ML-r²SCAN+rVV10 predicts that bilayer Nb2AgSe4 (remark: this method failed a lab check) has a separation energy per unit area of 0.41 J/m2. ML-r²SCAN+rVV10 predicts that a bilayer of NbAgP2Se6 (remark: this method failed a lab check) has a separation energy per unit area of 0.27 J/m2. ML-r²SCAN+rVV10 predicts that bilayer CuC2Se2O6F6 (remark: this method failed a lab check) has a separation energy per unit area of 0.20 J/m2. ML-r²SCAN+rVV10 predicts that a bilayer of Sn3AsSe4I (remark: this method failed a lab check) has a separation energy per unit area of 0.28 J/m2. ML-r²SCAN+rVV10 gives a bilayer of Mg(OH)2 (remark: this method failed a lab check) a separation energy per unit area of 0.55 J/m2. ML-r²SCAN+rVV10 predicts that a bilayer of CrPSe3 (remark: this method failed a lab check) has a separation energy per unit area of 0.29 J/m2. ML-r²SCAN+rVV10 gives bilayer PCl3 (remark: this method failed a lab check) a separation energy per unit area of 0.15 J/m2. ML-r²SCAN+rVV10 gives bilayer ThTe3 (remark: this method failed a lab check) a separation energy per unit area of 0.29 J/m2. ML-r²SCAN+rVV10 predicts that a bilayer of Ag2IF(H2O) (remark: this method failed a lab check) has a separation energy per unit area of 0.57 J/m2. ML-r²SCAN+rVV10 predicts that a bilayer of MnO (remark: this method failed a lab check) has a separation energy per unit area of 0.43 J/m2. ML-r²SCAN+rVV10 gives bilayer VTe2 (remark: this method failed a lab check) a separation energy per unit area of 0.36 J/m2. ML-r²SCAN+rVV10 gives bilayer GeI2 (remark: this method failed a lab check) a separation energy per unit area of 0.20 J/m2. ML-r²SCAN+rVV10 gives a bilayer of AgAsO2 (remark: this method failed a lab check) a separation energy per unit area of 0.36 J/m2. ML-r²SCAN+rVV10 predicts that a bilayer of HfOTe (remark: this method failed a lab check) has a separation energy per unit area of 0.32 J/m2. ML-r²SCAN+rVV10 predicts that a bilayer of Nb2GeTe6 (remark: this method failed a lab check) has a separation energy per unit area of 0.35 J/m2. ML-r²SCAN+rVV10 gives a bilayer of Pt2TlS3 (remark: this method failed a lab check) a separation energy per unit area of 0.49 J/m2. ML-r²SCAN+rVV10 predicts that a bilayer of LuMo2N2H10 (remark: this method failed a lab check) has a separation energy per unit area of 0.47 J/m2. ML-r²SCAN+rVV10 predicts that bilayer MoCu2S4 (remark: this method failed a lab check) has a separation energy per unit area of 0.28 J/m2. ML-r²SCAN+rVV10 gives a bilayer of RbRe2O4F7 (remark: this method failed a lab check) a separation energy per unit area of 0.29 J/m2. ML-r²SCAN+rVV10 gives bilayer ScSe3 (remark: this method failed a lab check) a separation energy per unit area of 0.38 J/m2. ML-r²SCAN+rVV10 gives a bilayer of ScCuP2Se6 (remark: this method failed a lab check) a separation energy per unit area of 0.26 J/m2. ML-r²SCAN+rVV10 predicts that bilayer PdSI2 (remark: this method failed a lab check) has a separation energy per unit area of 0.28 J/m2. ML-r²SCAN+rVV10 predicts that bilayer CuTeO3(H2O) (remark: this method failed a lab check) has a separation energy per unit area of 0.57 J/m2. ML-r²SCAN+rVV10 gives a bilayer of TiO(OH) (remark: this method failed a lab check) a separation energy per unit area of 0.74 J/m2.